Estimates, from a fitted model

For each compound: ML-estimated lattice constant a [nm]; ML-estimated highest phonon frequency ω_max [THz]
ScNbNi2O6 (space group R3) 0.5274 23
LaGe3Os (space group P6_3/mmc) 0.4510 8.4